Na3LiZr2U2N8 (Pna21)
functional: ML-r2SCAN
hole mass: 1.76 mₑ